Approximate values from a learned model for materials that may not exist (not calculations):

We ran ML-r²SCAN and r²SCAN+rVV10 on Hg7P4Br6 in P63mc and found that its static k value is 15.4.

We ran ML-r2SCAN on CaSrB2O5 in P2_1/c and found that its static k value is 8.4.

We ran ML-r2SCAN on Li3Mg2NbO6 in Fddd and found that its static k value is 20.8.

When Pd2In2O7 pyrochlore is calculated with ML-r2SCAN, the static k value is 15.3.

We ran ML-r²SCAN0 on SrSc4Si5O17 in P21/m and found that its static k value is 9.6.

When SrCeN2 in R-3m is calculated with ML-r2SCAN, the static k value is 60.1.

We ran ML-r²SCAN+U on Mn8O10Cl3 in P1 and found that its static k value is 11.8.

When SrGa2Te2Se2 in Cccm is calculated with ML-r²SCAN and r²SCAN+rVV10, the static k value is 11.3.

When Cs2MoO4 in C2/m is calculated with ML-HSE06, the static k value is 7.1.

When PbBSe2 in Pna2_1 is calculated with ML-HSE06, the static k value is 21.7.

When Mg2Sc2O5 in Cm is calculated with ML-r²SCANh, the static k value is 14.1.

When Mg2In2Te2Se3 in P-3m1 is calculated with ML-r²SCAN and r²SCAN+rVV10, the static k value is 13.9.